Estimates, from a fitted model

Each compound, then its ML-estimated work function [eV]
HgC6N5H5O2, 5.3
Bi1.9Sb0.1Te1.85Se1.15, 5.1
La₀.₉₆Sb₀.₀₄, 3.1
Ta5Ge3, 4.4
Zn₀.₇Se₀.₃, 4.8